interface between a-Ga₂O₃ and Si₃Ge; ML-r²SCAN with hybrid band edges (remark: a learned potential made the glass; this method failed a lab check); conduction band offset (Ga₂O₃ relative to Si₃Ge): -0.42 eV
amorphous Mg0.6Zr0.4O1.4 on 4H-SiC; ML-r²SCAN with hybrid band edges (remark: a learned potential made the glass; this method failed a lab check); conduction band offset (Mg₀.₆Zr₀.₄O₁.₄ relative to 4H-SiC): 0.46 eV
interface between a-Zr₀.₇Sn₀.₃O₂ and WS₂ monolayer; ML-r²SCAN with hybrid band edges (remark: a learned potential made the glass; this method failed a lab check); conduction band offset (Zr₀.₇Sn₀.₃O₂ relative to WS₂): 0.54 eV
interface between a-Al₀.₈Zn₀.₂O₁.₄ and Si; ML-r²SCAN with hybrid band edges (remark: a learned potential made the glass; this method failed a lab check); conduction band offset (Al₀.₈Zn₀.₂O₁.₄ relative to Si): 1.00 eV